{"formula": "half-Heusler LiAlSi(210)", "xc": "ML-r²SCAN+rVV10", "work function Φ [eV]": 3.79}